All results below come from a machine-learned surrogate that estimates what the named method would give; none is a calculation or measurement. Some random noise has been added.

Checked the surrogate HSE06 binding energy (energy released when two neutral defects form a neutral pair) for a pair of adjacent defects in HfO2 (P21/c) comprising the Y_Hf substitutional defect and Sn at a site normally held by Hf and got 0.7 eV.
If surrogate HSE06 is used for a single Al atom replacing Si in the first coordination shell of Na on the Si sublattice in Si, the resulting neutral-pair binding energy is 1.4 eV.
The surrogate r2SCAN work of separation (relaxed separated slabs minus the joined interface, per unit area, with the impurity on its preferred side) for the TiN(001)-on-FeSi-type CoSi(001) interface carrying B at 1/4 monolayer coverage (remark: not checked against measurements) is about 1.57 J/m².
Modelling one vanadium atom in an interstitial position at the interface between amorphous Al0.7Ca0.3O1.35 and SiGe3(001) (remark: an idealized interface; a learned potential made the glass) with surrogate r2SCAN, one finds that the segregation energy is -2.99 eV.
Our surrogate HSE06 estimate of the defect-pair binding energy for Sr occupying one Mo site in the first coordination shell of the C_Mo substitutional defect in monolayer MoS2 (remark: all defects neutral) is about 1.9 eV.
As for SiGe, ordered as zinc blende (the real alloy is random) with the Au_Si substitutional defect sitting right next to As substituting for Si, the neutral binding energy (referenced to the two isolated neutral defects, positive if pairing is favoured) with surrogate HSE06 comes out at about 1.1 eV.
Question: For a substitutional Bi atom at the buried interface of Ti2In5-covered Si(111) (remark: an idealized interface), what is the segregation energy (best interface site versus semiconductor bulk, negative values favour pile-up) in surrogate r2SCAN? Answer: -1.34 eV.
We consider the first-neighbour pair formed by N substituting for O and Te on the O sublattice in cuprite Cu2O, for which the surrogate HSE06 pair binding energy (energy of the isolated neutral defects minus that of the neutral pair) is -0.1 eV.
For interstitial Cr at the plane of contact between Zr5Ge3 (Mn5Si3 type) and Si(110) (remark: an idealized interface), the surrogate r2SCAN energy of segregation (dopant at the optimal interface site minus dopant in the semiconductor) is -2.7 eV.
Note that the surrogate r2SCAN dopant segregation energy for substitutional P on the Si site in the interfacial region of Ni3Ge/Si(110) (remark: an idealized interface) is -0.81 eV.
We consider a pair of adjacent defects in Si (Fd-3m) comprising a single Li interstitial and the Ti interstitial (remark: all defects neutral), for which the surrogate HSE06 pair binding energy is about 0.7 eV.
[surrogate r2SCAN] The relaxed work of separation for Au(111) on W2C(111) (ζ-Fe2N structure) with Cl at 12.2 atoms per nm² where the two meet (remark: not checked against measurements) is 0.0 J/m².
For reference, the surrogate r2SCAN best-site segregation energy (interface minus semiconductor interior) for one Cl atom in an interstitial position located at the SiGe(001)/La3Sn7 (relaxed from COD 1563210) boundary (remark: an idealized interface) is -3.95 eV.
The surrogate HSE06 data give the interstitial-to-cluster binding energy for the Mn_i defect bound to the S3V complex in Si (remark: all defects neutral) as 1.4 eV.
The short answer is that the surrogate r2SCAN energy of segregation (dopant at the optimal interface site minus dopant in the semiconductor) for interstitial Mo at the interface that Si(001) forms with Na (remark: an idealized interface) is about -1.5 eV.
The table lists the surrogate HSE06 binding energy (drop in energy from two distant neutral defects to one neutral pair) for a pair of adjacent defects in zinc-blende ZnTe comprising the Ru interstitial and interstitial Ti as 2.7 eV.
The film-substrate work of separation (including relaxation, with the impurity remaining on the surface where it is more stable) obtained with surrogate r2SCAN for an overlayer of TiN(001) on C-ended ζ-Fe2N-type W2C(110) with an amount of C equivalent to 0.28 ML at the buried interface (remark: not checked against measurements) is 1.3 J/m².
